{"formula": "Au in Ni at 650 K", "xc": "ML-DFT (r2SCAN)", "free energy of grain boundary segregation [eV]": -0.61}
{"formula": "Sn in Ru at 400 K", "xc": "ML-DFT (r2SCAN)", "free energy of grain boundary segregation [eV]": -0.71}
{"formula": "thallium in nickel at 850 K", "xc": "ML-DFT (r2SCAN)", "free energy of grain boundary segregation [eV]": -0.96}
{"formula": "titanium in copper at 750 K", "xc": "ML-DFT (r2SCAN)", "free energy of grain boundary segregation [eV]": -0.43}